Surrogate-model predictions

With ML-r²SCAN+rVV10, we obtain for Cs2S3(110) on CaIn2P2(0001) an ideal work of separation of 0.6 J/m2. With ML-r²SCAN+rVV10, we obtain for TaAs(001) on SrSi6N8(100) (remark: this method failed a lab check: work of separation) an ideal work of separation of 3.7 J/m2. Calculations on TiSi2(001) [Fddd] on HfB2(0001) with ML-r²SCAN+rVV10 yield an ideal work of separation of 4.7 J/m2. With ML-r²SCAN+rVV10, we obtain for Cu3TaTe4(110) on Rb2O(110) an ideal work of separation of 0.8 J/m2. Calculations on P63/mmc Mg(0001) on Pnma GdGaO3(001) with ML-r²SCAN+rVV10 (remark: this method failed a lab check: work of separation) yield an ideal work of separation of 1.4 J/m2. Calculations on P63/mmc MnSb(10-11) on Fm-3m PtSn2(111) with ML-r²SCAN+rVV10 yield an ideal work of separation of 1.4 J/m2. With ML-r²SCAN+rVV10, we obtain for β-Co(100) on Ba2PdF6(100) (remark: this method failed a lab check: work of separation) an ideal work of separation of 0.7 J/m2. Calculations on InSe(0001) [P6_3/mmc] on BaTiSi3O9(0001) with ML-r²SCAN+rVV10 yield an ideal work of separation of 0.3 J/m2. With ML-r²SCAN+rVV10, we obtain for Fm-3m Al(110) on Fm-3m K2SnCl6(100) (remark: this method failed a lab check: work of separation) an ideal work of separation of 0.3 J/m2. Calculations on I4/mcm Fe2B(101) on I-42d CuPN2(110) with ML-r²SCAN+rVV10 (remark: this method failed a lab check: work of separation) yield an ideal work of separation of 2.7 J/m2. Calculations on the MoC(10−11)/Pt(001) interface with ML-r²SCAN+rVV10 (remark: this method has passed no lab check, and failed one on pairs that react) yield an ideal work of separation of 4.9 J/m2. With ML-r²SCAN+rVV10, we obtain for SrCl2(110) on SiGe(110) an ideal work of separation of 0.4 J/m2. Calculations on Pt(111) on Xe(111) with ML-r²SCAN+rVV10 (remark: this method failed a lab check: work of separation) yield an ideal work of separation of 0.3 J/m2. With ML-r²SCAN+rVV10, we obtain for P6/mmm ZrB2(10-11) on P213 RhSi(111) an ideal work of separation of 3.5 J/m2. With ML-r²SCAN+rVV10, we obtain for Pm-3m LiTl(100) on Pm-3n Mo3Si(111) an ideal work of separation of 2.3 J/m2. Calculations on Pm-3m ScPt(111) on P63/mcm Zr5Si3(0001) with ML-r²SCAN+rVV10 yield an ideal work of separation of 3.9 J/m2. Calculations on CaB2O4(001) on tetragonal PbTiO3(100) with ML-r²SCAN+rVV10 yield an ideal work of separation of 1.2 J/m2. With ML-r²SCAN+rVV10, we obtain for Fm-3m NaCl(100) on Fm-3m Ba2MgWO6(110) an ideal work of separation of 0.5 J/m2. With ML-r²SCAN+rVV10, we obtain for BiNbO4(010) on polar orthorhombic ZrO2(210) an ideal work of separation of 1.3 J/m2. Calculations on SrZn2P2(0001) on CaCrO4(101) with ML-r²SCAN+rVV10 yield an ideal work of separation of 0.7 J/m2. Calculations on VB(010) on TiSe(10-10) with ML-r²SCAN+rVV10 yield an ideal work of separation of 2.9 J/m2. With ML-r²SCAN+rVV10, we obtain for Sr3As4(110) on BaHfN2(001) an ideal work of separation of 0.9 J/m2. With ML-r²SCAN+rVV10, we obtain for Ge4As2Te7(0001) on InTaO4(010) an ideal work of separation of 0.5 J/m2. With ML-r²SCAN+rVV10, we obtain for Cu3Au(111) on Ti3O(0001) an ideal work of separation of 4.1 J/m2. Calculations on the MgTiO3(0001)/K(110) interface with ML-r²SCAN+rVV10 (remark: this method failed a lab check: a work of adhesion's change between two substrates) yield an ideal work of separation of 1 J/m2. Calculations on Cu2CdGeTe4(001) on SrTiN2(001) with ML-r²SCAN+rVV10 yield an ideal work of separation of 0.6 J/m2. Calculations on TiB2(10-11) on VTc(110) with ML-r²SCAN+rVV10 yield an ideal work of separation of 5.2 J/m2. With ML-r²SCAN+rVV10, we obtain for Mo3Si(110) on ZnSe(110) (remark: this method failed a lab check: work of separation) an ideal work of separation of 2.2 J/m2. With ML-r²SCAN+rVV10, we obtain for ZnSnSb2(110) on ThNiSn(110) an ideal work of separation of 1.9 J/m2. Calculations on P4/mbm YB4(100) on Im-3m Ta(110) with ML-r²SCAN+rVV10 yield an ideal work of separation of 3.1 J/m2. Calculations on ZnO2H2(001) on ZnAl2S4(100) with ML-r²SCAN+rVV10 yield an ideal work of separation of 1.5 J/m2. Calculations on Fm-3m Co(100) on F-43m GaSb(100) with ML-r²SCAN+rVV10 (remark: this method failed a lab check: work of separation) yield an ideal work of separation of 2.3 J/m2.